According to ML-RPBE, a (001)-oriented surface of La-Sn compound La₅Sn₂ [C2/c, No. 15] has an adsorption energy of H by RPBE of -0.82 eV.
According to ML-r2SCAN, a (001)-oriented surface of Pd-Pt-Au compound Pd₂Pt₄Au₃ [Immm, No. 71] has an adsorption energy of S by r2SCAN of -0.52 eV.
According to ML-r2SCAN, the (112) surface of LaNiIn2 [Cmcm] has an adsorption energy of C by r2SCAN of 2.62 eV.
At the ML model of the study of adsorption in HSE06+D4 (starting from r2SCAN's structures) level, a (100)-oriented surface of Th-Co-In compound Th₂Co₂In [P4/mbm, No. 127] shows an adsorption energy of O by HSE06+D4 of -2.46 eV.
According to ML-BEEF-vdW, on RPBE's structures, the (11-22) surface of Y6Mg3TiMn3Co10 [P-31m] has an adsorption energy of S by BEEF-vdW of -3.24 eV.
According to ML-RPBE, a (102)-oriented surface of TiTaN₂ (titanium tantalum nitride) [P4/mmm, No. 123] has an adsorption energy of S by RPBE of -1.67 eV.
At the ML-RPBE level, a (111̄)-oriented surface of Hf-Pd-Pt compound Hf₄Pd₃Pt [Pm, No. 6] shows an adsorption energy of O by RPBE of -2.64 eV.
At the ML-RPBE level, a (110)-oriented surface of Ti₂Ir₅SnO₂ (titanium iridium tin oxide) [P4/mbm, No. 127] shows an adsorption energy of O by RPBE of 0.18 eV.
According to ML-r2SCAN, the Ni₂GeSe₂(112̄0) surface [P6₃/mmc, No. 194] has an adsorption energy of H by r2SCAN of -0.28 eV.
At the ML-RPBE level, the ordered Cd₀.₇₅Zn₀.₂₅Te(221) surface [P4̄3m, No. 215] shows an adsorption energy of O by RPBE of 1.76 eV.
According to an ML model of the study of adsorption in HSE06 (starting from r2SCAN+rVV10's structures), a (010)-oriented surface of Ta-Nb-Zn compound TaNb₆Zn [Amm2, No. 38] has an adsorption energy of Cl by HSE06 of -2.52 eV.
At the ML-r2SCAN level, a (001)-oriented surface of ScCoB₄ (scandium cobalt boride) [Pbam, No. 55] shows an adsorption energy of H by r2SCAN of -1.02 eV.
At the ML-BEEF-vdW, on RPBE's structures level, the Ba₃La(BO₃)₃(112̄0) surface [R3̄, No. 148] shows an adsorption energy of CO by BEEF-vdW of -0.44 eV.
At the ML-RPBE level, the Ho₆SbO₁₂(123̄2) surface [R3̄, No. 148] shows an adsorption energy of Cl by RPBE of -0.33 eV.
According to an ML model of the study of adsorption in HSE06+D4 (starting from r2SCAN's structures), the (10-14) surface of Pb2ZrTiO6 [R3] has an adsorption energy of CO by HSE06+D4 of -0.63 eV.
At the ML-RPBE level, the ordered AlSb₀.₇₅As₀.₂₅(102) surface [I4̄2m, No. 121] shows an adsorption energy of O by RPBE of -0.12 eV.
At the ML-RPBE level, a (011̄5)-oriented surface of Sc-Zr-Tc-Pt compound Sc₄Zr₃TcPt₈ [R3̄m, No. 166] shows an adsorption energy of CO by RPBE of -1.78 eV.
At the ML-RPBE level, the (100) surface of Sr32RhSn16 [I4mm] shows an adsorption energy of H by RPBE of -0.65 eV.
At the ML-RPBE level, a (100)-oriented surface of Mg-Zn-Al compound MgZnAl [Pnma, No. 62] shows an adsorption energy of S by RPBE of -1.58 eV.
At the ML-RPBE level, the (010) surface of LaNiSr2 [Cmcm] shows an adsorption energy of OH by RPBE of -1.98 eV.
According to ML-RPBE, a (110)-oriented surface of Li-Cu-Al compound Li₅CuAl₂ [Pbam, No. 55] has an adsorption energy of N by RPBE of -0.88 eV.
At the ML-r2SCAN level, a (100)-oriented surface of Pd-Ir-Al compound Pd₂IrAl₄ [C2/m, No. 12] shows an adsorption energy of NH2 by r2SCAN of -0.86 eV.
According to ML-r2SCAN, the (041) surface of Ti2Rh5Ge [Pbam] has an adsorption energy of H by r2SCAN of -0.98 eV.
According to an ML model of the study of adsorption in HSE06 (starting from r2SCAN+rVV10's structures), a (110)-oriented surface of Pt-Mn compound Pt₈Mn [I4/mmm, No. 139] has an adsorption energy of CO by HSE06 of -1.93 eV.